None of the values below was calculated or measured; each is a machine-learned estimate of what the named method would yield. Some random noise has been added.

Within ML-HSE06, the binding energy (positive if they attract) (between neutral defects) for the Hf-S pair (Hf_i–S_N) in h-BN (P63/mmc) comes to about 1.14 eV.
Within the ML-HSE06 approximation, the E_bind (positive if bound) for neutral defects for B on Ti's site next to Zn on Ti's site in rutile TiO2 (P42/mnm) takes the value about -0.4 eV.
The film-substrate work of separation (including relaxation, with the impurity remaining on the surface where it is more stable) that ML-r2SCAN assigns to the Pt3Sn(111)/quartz-type SiO2(0001) interface after the addition of 8.5 F atoms per square nanometre (remark: not checked against measurements) is 0.2 J m⁻².
Note that the ML-HSE06 pair dissociation energy (energy needed to split the neutral pair into isolated neutral defects) for the first-neighbour pair formed by Zn on the Mo sublattice and one S atom adsorbed on the sheet in 1L MoSe2 is 0.83 eV.
Method: ML-HSE06; property: attachment energy (one extra neutral interstitial joining a neutral cluster, positive if bound); structure: a single GeV defect in silicon with interstitial Na attached; value: about 2.6 eV.
The ML-HSE06 prediction for the interstitial binding energy (relative to the existing neutral cluster and a distant neutral interstitial, positive if bound) of the Mg2V cluster in diamond-cubic germanium with an interstitial N atom attached is 3.91 eV.
At the ML-r2SCAN level, the segregation energy (dopant energy at the best interface site minus that inside the semiconductor) for the As-on-Ge substitution located at the Ge(110)/Sb boundary (remark: an idealized interface) is -0.6 eV.
Using ML-r2SCAN, we find that the bulk-to-interface transfer energy (dopant energy at the best interface site minus that in the semiconductor) for an extra Co atom between lattice sites placed at the C49-TiSi2 (C49)-on-Ge(110) interface (remark: an idealized interface) is about -2.5 eV.
In ML-r2SCAN, the segregation energy (negative when the best interface site is more stable than a site inside the semiconductor) associated with Mg occupying one Si site at the boundary between Si(100) and a film of TiRh3 (remark: an idealized interface) is -4.0 eV.
We report the ML-r2SCAN best-site segregation energy (interface minus semiconductor interior) for PdGa (relaxed from COD 8103055) on Si(111) with Nb at an interstitial site at the interface (remark: an idealized interface) as -2.0 eV.
The segregation energy (dopant energy at the best interface site minus that inside the semiconductor) for the O_i defect at the interface of SiGe(110) with an overlayer of YGa6 (remark: an idealized interface), according to ML-r2SCAN, is -1.3 eV.
Here the interface segregation energy (referenced to the dopant inside the semiconductor, negative if the best interface site attracts it) for the Sb (arsenic type)/Si(100) interface with a substitutional Mg atom (remark: an idealized interface) is given by ML-r2SCAN as about -2.3 eV.
The ML-r2SCAN result for the segregation energy per dopant atom of the C_i defect where WGe2 meets Si(100) (remark: an idealized interface) is about -2.6 eV.
If you need the pairing energy for neutral pair from neutral constituents (positive means attraction) for a pair made of Ru at an interstitial site and S at an interstitial site in bromellite (beryllium oxide), ML-HSE06 gives about 4.6 eV.
The Eb for neutral defects (energy released on pairing) that ML-HSE06 assigns to a defect pair of an interstitial vanadium atom and an interstitial platinum atom in diamond cubic silicon (Fd3̄m) is about 0.8 eV.
